Provenance: each value below was estimated by a machine-learned model emulating the named method, and none was calculated or measured. Some random noise has been added.

The table lists the surrogate r2SCAN best-site segregation energy for a single Bi atom replacing Si at the SiGe(001) face beneath a layer of amorphous Dy2O3 (remark: an idealized interface; a learned potential made the glass) as -0.3 eV.
Using surrogate r2SCAN, we find that the dopant segregation energy for the Cl_i defect in the interfacial region of TaGe2/Si(110) (remark: an idealized interface) is -3.4 eV.
Property: interfacial segregation energy; system: a single Na interstitial at the buried interface of Nb3Ge-covered Ge(111) (remark: an idealized interface); surrogate r2SCAN value: -1.03 eV.
This section concerns interstitial O at the plane of contact between TaRu (relaxed from COD 1523017) and SiGe(001) (remark: an idealized interface), whose interface segregation energy (referenced to the dopant inside the semiconductor, negative if the best interface site attracts it) in surrogate r2SCAN is -1.45 eV.
Within the surrogate r2SCAN approximation, the interface segregation energy for the Ta_i defect at the Si(001) face beneath a layer of Na (bcc) (remark: an idealized interface) takes the value about -1.09 eV.
Using surrogate r2SCAN, we find that the segregation energy (negative when the best interface site is more stable than a site inside the semiconductor) for Ca on SiGe(110) with one Ni atom in an interstitial position at the interface (remark: an idealized interface) is -1.0 eV.
The table lists the surrogate r2SCAN best-site segregation energy (interface minus semiconductor interior) for YCu5 on Si(110) with an interstitial Ru atom at the interface (remark: an idealized interface) as -2.8 eV.
Applied to Te on the Si sublattice located at the Si(001)/amorphous SiO2 boundary (remark: an idealized interface; a learned potential made the glass), surrogate r2SCAN gives the segregation energy (minimum dopant energy over interface sites minus its energy within the semiconductor) as -1.3 eV.
For a single Pd interstitial sitting between the Sr film and the Si(001) surface (remark: an idealized interface), the dopant segregation energy (best interface site relative to the semiconductor interior, negative if the interface is preferred) at the surrogate r2SCAN level of theory is -2.0 eV.
As for interstitial Hf at the interface that Si(111) forms with ScPd3 (remark: an idealized interface), the interface segregation energy (referenced to the dopant inside the semiconductor, negative if the best interface site attracts it) with surrogate r2SCAN comes out at about -3.8 eV.
The table lists the surrogate r2SCAN minimum segregation energy (interface minus semiconductor interior, at the most favourable site) for the C interstitial at the interface that Si(001) forms with amorphous Ta0.9Nb0.1O2.5 (remark: an idealized interface; a learned potential made the glass) as about 0.29 eV.
The interface segregation energy (referenced to the dopant inside the semiconductor, negative if the best interface site attracts it) for a substitutional Mg atom located at the Si(110)/NbH2 boundary (remark: an idealized interface), according to surrogate r2SCAN, is about -2.0 eV.
